Q: What does ML-DFT-r2SCAN give for Yb2CuB8O16 (P2_1/c) (300 K)?
A: The heat-capacity-weighted anharmonic phonon linewidth as a percentage of frequency is 1.88.

Task: estimate the ML-DFT-r2SCAN result for Y2Lu2TiO8 (R3) (at 300 K).
Answer: heat-capacity-weighted anharmonic phonon linewidth as a percentage of frequency 2.77

Task: estimate the ML-DFT-r2SCAN result for Mg2VNi3Sb3 (Cc) (300 K).
Answer: heat-capacity-weighted anharmonic phonon linewidth as a percentage of frequency 0.83

Task: estimate the ML-DFT-r2SCAN result for Na2CuP2O7 (C2/c) (at 300 K).
Answer: heat-capacity-weighted anharmonic phonon linewidth as a percentage of frequency 3.79

Q: What does ML-DFT-r2SCAN give for C14H10Br3N5O4 (P-1) (300 K)?
A: The heat-capacity-weighted anharmonic phonon linewidth as a percentage of frequency is 4.28.

Task: estimate the ML-DFT-r2SCAN result for CaAgInF6 (P4_2nm) (300 K).
Answer: heat-capacity-weighted anharmonic phonon linewidth as a percentage of frequency 6.45

Task: estimate the ML-DFT-r2SCAN result for GeC (P6_3mc) (300 K).
Answer: heat-capacity-weighted anharmonic phonon linewidth as a percentage of frequency 0.14

Q: What does ML-r2SCAN+U give for ordered Ba0.5Ca0.5SiF6 (I-42m) (300 K)?
A: The heat-capacity-weighted anharmonic phonon linewidth as a percentage of frequency is 4.01.